Surrogate-model predictions

When N-terminated Ta$_{2}$N (11$\bar{2}$1) (ε-Fe2N structure) with a La (001) overlayer is calculated with ML-predicted r2SCAN+rVV10 (remark: this method has passed no lab check, and failed one on pairs that react), the work of separation is 2.5 J/m².